According to ML-r²SCAN, CoNiIr2 (C2/m, no. 12) has a Debye temperature of 418 K.
According to ML-r²SCAN, Ca2AuSi2 (C2/m, no. 12) has a Debye temperature of 346 K.
According to ML-r²SCAN, Y3Ge5ON9 (Pbcm, no. 57) has a Debye temperature of 581 K.
According to ML-r²SCAN, Sc3RhPd2Ga3 (P-6m2, no. 187) has a Debye temperature of 303 K.
At the ML-r²SCAN+rVV10 level, CuMnFeSe3 (P21/m) shows a Debye temperature of 200 K.
At the ML-r²SCAN+U+rVV10 level, ordered Rb1.5Na1.5Fe2Br9 (P1, no. 1) shows a Debye temperature of 127 K.
According to ML-r²SCAN, MnAu3In (P2_1/m, no. 11) has a Debye temperature of 165 K.
At the ML-r²SCAN level, C15H9NO4 (P-1) shows a Debye temperature of 319 K.
According to ML-r²SCAN, La3Y13O24 (C2, no. 5) has a Debye temperature of 450 K.
At the ML-r²SCAN level, Zr6Sn2C5 (P-3m1, no. 164) shows a Debye temperature of 527 K.
According to ML-r²SCAN, Al6Co2Cu3Sn (P4/mmm, no. 123) has a Debye temperature of 446 K.
At the ML-r²SCAN level, YNbO4 (P2/c) shows a Debye temperature of 512 K.
At the ML-r²SCAN level, Mg5Ag2In4 (Pbam, no. 55) shows a Debye temperature of 233 K.
According to ML-r²SCAN, Ca10CuGe4Pt4Au (P4/mmm) has a Debye temperature of 250 K.
At the ML-r²SCAN+rVV10 level, Ba5Sc2N4 (Cmce, no. 64) shows a Debye temperature of 175 K.
According to ML-r²SCAN, Ca2Pd3Si2 (C2/m, no. 12) has a Debye temperature of 320 K.
At the ML-r²SCAN+rVV10 level, BaZn2In2CuAs2O (Imm2, no. 44) shows a Debye temperature of 253 K.
According to ML-r²SCAN, Ti4SnGe2Sb (P-6m2) has a Debye temperature of 373 K.
According to ML-r²SCAN+rVV10, Sn2SeBr2 (R-3m, no. 166) has a Debye temperature of 159 K.
According to ML-r²SCAN, YZrCSn (P6_3mc, no. 186) has a Debye temperature of 399 K.
At the ML-r²SCAN+rVV10 level, C6H8Cl2CuO4 (P-1) shows a Debye temperature of 296 K.
At the ML-r²SCAN level, Ba2Ca2Ge7 (P4/m) shows a Debye temperature of 253 K.
At the ML-r²SCAN+rVV10 level, NH4TcO4 (I41/a) shows a Debye temperature of 286 K.
According to ML-r²SCAN+rVV10, NaGa(OH)4 (P21/c) has a Debye temperature of 384 K.
At the ML-r²SCAN level, Ca16LaY2Co5 (P6/mmm) shows a Debye temperature of 227 K.
At the ML-r²SCAN level, La4NiAu8 (Pmm2) shows a Debye temperature of 148 K.
At the ML-r²SCAN level, CaY4In4SiN10 (Cm, no. 8) shows a Debye temperature of 456 K.
According to ML-r²SCAN+U, ordered In0.5Ga0.5MoO4 (P-3m1, no. 164) has a Debye temperature of 305 K.
According to ML-r²SCAN, Sm2(HfN2)3 (C2/m) has a Debye temperature of 478 K.
At the ML-r²SCAN level, CaLa2Mg9Ni4Pd7 (Pm, no. 6) shows a Debye temperature of 275 K.
At the ML-r²SCAN level, YbCuIr2 (R-3m, no. 166) shows a Debye temperature of 280 K.
According to ML-r²SCAN, KNaLaTaO5 (P3, no. 143) has a Debye temperature of 342 K.